Neural-network predictions for real and hypothetical materials (not calculations):

formula	symmetry	system	theory	remark	trap level Et − Ev (0/+) [eV]
B4Bi2CoS9	P-1	Co self-interstitial (Co_{i})	ML-hybrid DFT (HSE06)	further charges may be stable	1.42